Estimates, from a fitted model

For each compound: ML-estimated band gap [eV]; ML-estimated ΔH_f [eV/atom]; ML-estimated modulus of compression [GPa]; ML-estimated rigidity modulus [GPa]; ML-estimated Debye temperature [K]
DyBrO₀.₉S₀.₁: 4.80, -3.19, 47.0, 28, 231
Bi₄Mn₇Se₁₃: 0.75, -0.59, 44.0, 21, 192
Sr0.97Ca2Mg0.03Sb2: 1.63, -1.16, 33.4, 20, 225
Y₀.₇Yb₀.₃SeBO₂: 2.39, -2.72, 61, 25, 280
Na2MgGe2S1.2O4.8: 4.36, -2.01, 55, 26, 378
Ag₀.₅Rb₀.₅Hg₂AlTe₄: 1.07, -0.42, 27.9, 13, 141
Zn₀.₁₅Mg₀.₈₅Sb: 0.88, -0.34, 43.5, 23, 243
Na2NbBiP2O10: 3.16, -2.40, 57, 33, 378
LiAs₃(BiO₃)₄: 3.14, -1.44, 59, 29, 271
Zn₀.₉₃Cd₀.₀₇Te (F-43m): 2.21, -0.59, 49.4, 22, 219
NaSbS₁.₈O₀.₂: 1.87, -0.79, 24.1, 13, 212
Ba₂MnAg₁.₈₁Na₀.₀₅Se₂O₂: 1.21, -1.73, 60, 31, 212
Cs₅Ag₄SbSe₁₂: 1.45, -0.66, 16.9, 9, 135
Na₂ZnTe₂: 2.54, -0.85, 22.8, 10, 175
Bi1.8Sb0.2YO4Cl: 2.36, -2.18, 76, 38, 299
Sr5Mn4GaAs7: 0.85, -0.96, 47.6, 29, 256